Surrogate-model predictions for possibly hypothetical materials:

Q: What does ML-r2SCAN meta-GGA give for W and Ca on each other's sites in Ca11W3O17 (Cccm) (charge: 0)?
A: The energy to exchange two nearby atoms is 3.35 eV.